Read every value below as a machine-learned estimate of what the stated method would give, not as a calculation or measurement. Some random noise has been added.

The value we adopt for the ML-estimated DFT-HSE06 binding energy (positive if they attract) (between neutral defects) of a vacancy of Ge next to Ni on Ge's site in zinc-blende SiGe (F-43m, an ordered alloy) is about -0.4 eV.
At the ML-estimated DFT-r2SCAN level, the work of separation (relaxed, with the impurity staying on whichever surface gives the lower energy) for Ru(0001) on O-terminated PdCoO₂(0001) (delafossite structure) with an amount of N equivalent to 0.14 ML between them (remark: not checked against measurements) is about 2.30 J/m².
The film-substrate work of separation (including relaxation, with the impurity remaining on the surface where it is more stable) for the Ag(001)/V₂C(110) (ζ-Fe2N structure) stack with 12.4 atoms/nm² of H between the layers (remark: this method has passed no lab check, and failed one on pairs that react), according to ML-estimated r2SCAN+rVV10, is 1.5 J/m².
We consider a Sr–vacancy defect pair (Sr_Al–V_N) in AlN, for which the ML-estimated DFT-HSE06 pairing energy (positive means attraction) for neutral pair from neutral constituents is 5.4 eV.
The short answer is that the ML-estimated DFT-HSE06 interstitial trapping energy (energy before capture minus energy after, neutral charge states throughout) for an extra vanadium atom between lattice sites trapped by a vacant site bordered by three Se in substitutional positions in diamond-cubic Ge (Fd-3m) is about 1.9 eV.
Using ML-estimated DFT-r2SCAN, we find that the film-substrate work of separation (including relaxation, with the impurity remaining on the surface where it is more stable) for MoSi₂(001) (molybdenum disilicide structure) covered first with a sheet density of 6.5e14 C atoms per cm² and then with NiAl(110) (remark: not checked against measurements) is 2.1 J/m².
ML-estimated DFT-r2SCAN predicts the relaxed film-substrate work of separation for ZrSiO₄(100) (zircon structure) coated with Pt(001), with 1.1e15 atoms/cm² of Cl at the boundary (remark: not checked against measurements) to be about 0.08 J/m².
Property: trapping energy (energy released when the neutral cluster binds one more neutral interstitial); system: diamond-cubic Ge (#227) containing one N atom in an interstitial position attached to the vacancy-dopant cluster Al3V; ML-estimated DFT-HSE06 value: 5.7 eV.
ML-estimated DFT-HSE06 binding energy (neutral pair from neutral constituents, positive = bound) for Co_{Ge}–Ta_{i} in rutile germanium dioxide (No. 136): 4.74 eV.
Here the separation energy per unit area (after relaxation, impurity kept on the side that minimizes the energy) for Sn(100) on LiTaO₃(112̄0) (lithium niobate structure) with Cl at a coverage of 3/4 ML between them (remark: this method failed a lab check: a work of adhesion's change between two substrates) is given by ML-estimated r2SCAN+rVV10 as 0.87 J/m².
The ML-estimated DFT-HSE06 number for the binding energy (positive if they attract) (between neutral defects) of Re on Si's site next to interstitial S in diamond cubic Si (Fd-3m) is about 1.0 eV.
If ML-estimated DFT-HSE06 is used for the complex formed when B at an interstitial site joins the dopant-decorated vacancy Mg4V in Si (silicon), the resulting trap binding energy (last interstitial only, all species neutral, positive if trapped) is 4.3 eV.
ML-estimated DFT-HSE06 | a Zr–Ag defect pair (Zr(Ge)–Ag(i)) in α-germanium | association energy for neutral pair from neutral constituents (isolated defects minus complex) | 2.5 eV
Density functional theory with ML-estimated DFT-HSE06 puts the trap binding energy (last interstitial only, all species neutral, positive if trapped) for a single C interstitial trapped by a vacant site bordered by one Se in substitutional positions in diamond-cubic Ge (Fd-3m) at 3.7 eV.
The ML-estimated DFT-r2SCAN number for the interfacial dopant segregation energy of the Pt interstitial at the buried interface of C₄₉-TiSi₂-covered Ge(111) (remark: an idealized interface) is -1.8 eV.
